Estimated by a model fitted to DFT

## monoclinic HfO2 (P21/c), C on O's site next to interstitial K
ML-predicted HSE06 results
pair binding energy for (C$_\text{O}$-K$_\text{i}$)[5+] from C$_\text{O}$[4+] + K$_\text{i}$[+] (positive if bound): -0.43 eV

## InP (indium monophosphide), chromium interstitial migration, q = 0
surrogate r²SCAN results
migration barrier: 0.8 eV

## beta-carborundum, germanium dopant on a silicon site neighboring the carbon vacancy
ML-estimated HSE06 results
pair binding energy for E$_F$ = E$_v$ + E$_g$/2 (positive if bound): 0.43 eV

## ZnO (zinc monoxide), diffusion of zinc-site yttrium via zinc vacancies, q = -1
ML-predicted r²SCAN results
migration barrier: 1.28 eV

## zinc-blende ZnS, diffusion of zinc-site copper via zinc vacancies, q = -1
ML-estimated r²SCAN results
migration barrier: 1.38 eV

## Si (elemental silicon), palladium interstitial migration, q = +1
estimated r²SCAN results
migration barrier: 0.25 eV

## rhombohedral LaAlO3 (R-3c), Cl on O's site next to W on Al's site
ML-estimated HSE06 results
pair binding energy for (Cl$_\text{O}$-W$_\text{Al}$)[4+] from Cl$_\text{O}$[+] + W$_\text{Al}$[3+] (positive if bound): -0.36 eV

## Y2O3 (Ia-3), Ga migration by the vacancy mechanism, bixbyite, on O's site, paired with a vacancy of O, charge +1
ML-r²SCAN results
migration barrier: 2.4 eV

## BN (F-43m), Nb on B's site next to a vacancy of B
ML-predicted HSE06 results
pair binding energy for (Nb$_\text{B}$-V$_\text{B}$)[3-] from Nb$_\text{B}$[0] + V$_\text{B}$[3-] (positive if bound): 1.94 eV

## ceria (CeO2) (Fm-3m), Te on O's site next to interstitial Cr
ML-HSE06 results
pair binding energy for (Te$_\text{O}$-Cr$_\text{i}$)[4+] from Te$_\text{O}$[0] + Cr$_\text{i}$[4+] (positive if bound): 0.7 eV

## bixbyite indium sesquioxide (#206), aluminum dopant on an indium site neighboring a barium dopant on an indium site
surrogate HSE06 results
pair binding energy for (Al$_\text{In}$-Ba$_\text{In}$)[0] from Al$_\text{In}$[0] + Ba$_\text{In}$[0] (positive if bound): 0.69 eV

## AlN (aluminium nitride), silicon dopant on an aluminum site neighboring a tungsten dopant on an aluminum site
surrogate HSE06 results
pair binding energy for (Si$_\text{Al}$-W$_\text{Al}$)[+] from Si$_\text{Al}$[+] + W$_\text{Al}$[0] (positive if bound): 0.17 eV

## cubic diamond (carbon), substitutional aluminum impurity neighboring a fluorine interstitial defect
ML-estimated HSE06 results
pair binding energy for (Al$_\text{C}$-F$_\text{i}$)[2-] from Al$_\text{C}$[-] + F$_\text{i}$[-] (positive if bound): -0.97 eV

## theta-aluminium oxide, oxygen vacancy neighboring a nickel interstitial defect
ML-estimated HSE06 results
remark: shallow levels aren't counted
(2+/3+) CTL below the CBM: 4.81 eV

## tetragonal zirconium oxide, diffusion of zirconium-site iron via zirconium vacancies, q = -4
ML-r²SCAN results
migration barrier: 2.73 eV

## cubic scandium(III) oxide, nitrogen interstitial defect neighboring a sodium interstitial defect
ML-estimated HSE06 results
pair binding energy for (N$_\text{i}$-Na$_\text{i}$)[-] from N$_\text{i}$[2-] + Na$_\text{i}$[+] (positive if bound): 0.96 eV

## tetragonal tin(II) oxide, tantalum interstitial migration, q = +3
ML-r²SCAN results
migration barrier: 1.21 eV

## rutile SnO2 (P42/mnm), Sn on O's site next to interstitial Cl
ML-estimated HSE06 results
pair binding energy for (Sn$_\text{O}$-Cl$_\text{i}$)[3+] from Sn$_\text{O}$[2+] + Cl$_\text{i}$[+] (positive if bound): 0.11 eV

## α-quartz silicon(IV) oxide, silicon vacancy neighboring a fluorine interstitial defect
ML-predicted HSE06 results
remark: shallow levels aren't counted
(0/+) CTL above the VBM: 1.54 eV

## zinc-blende SiGe (F-43m), Sb on Si's site next to interstitial H, an ordered alloy
surrogate HSE06 results
pair binding energy for (Sb$_\text{Si}$-H$_\text{i}$)[0] from Sb$_\text{Si}$[+] + H$_\text{i}$[-] (positive if bound): 0.55 eV

## GaN (gallium mononitride), molybdenum dopant on a gallium site neighboring a lithium interstitial defect
estimated HSE06 results
pair binding energy for (Mo$_\text{Ga}$-Li$_\text{i}$)[0] from Mo$_\text{Ga}$[0] + Li$_\text{i}$[+] + e⁻ (positive if bound): 0.41 eV

## InGaZnO4 (P2/m), Be on Zn's site next to W on Ga's site, an ordered alloy
ML-predicted HSE06 results
remark: shallow levels aren't counted
(2+/3+) CTL above the VBM: 2.06 eV

## beta-Ga2O3 (C2/m), P on O's site next to interstitial H
estimated HSE06 results
remark: shallow levels aren't counted
(0/2+) CTL below the CBM: 2.12 eV

## antiferrodistortive strontium titanium oxide, oxygen-on-titanium antisite defect neighboring a lithium interstitial defect
ML-estimated HSE06 results
remark: shallow levels aren't counted
(+/2+) CTL above the VBM: 1.19 eV

## orthorhombic disilicon dinitride oxide, titanium interstitial migration, q = +3
estimated HSE06 results
migration barrier: 0.98 eV

## rutile TiO2 (P42/mnm), Ta on Ti's site next to Ta on Ti's site
surrogate HSE06 results
pair binding energy for (Ta$_\text{Ti}$-Ta$_\text{Ti}$)[0] from Ta$_\text{Ti}$[0] + Ta$_\text{Ti}$[0] (positive if bound): 0.08 eV

## HfZrO$_4$ (hafnium zirconate) (#7), calcium dopant on a zirconium site neighboring a rhenium dopant on a hafnium site, modeled as an ordered alloy
ML-estimated HSE06 results
remark: shallow levels aren't counted
(3-/2-) CTL above the VBM: 4.87 eV

## AlAs (aluminium arsenide), scandium dopant on an aluminum site neighboring the arsenic self-interstitial
ML-estimated HSE06 results
pair binding energy for (Sc$_\text{Al}$-As$_\text{i}$)[3+] from Sc$_\text{Al}$[0] + As$_\text{i}$[3+] (positive if bound): 0.28 eV

## ZrSiO4 (I41/amd), B on Zr's site next to C on O's site
ML-estimated HSE06 results
pair binding energy for (B$_\text{Zr}$-C$_\text{O}$)[5+] from B$_\text{Zr}$[-] + C$_\text{O}$[6+] (positive if bound): 4.78 eV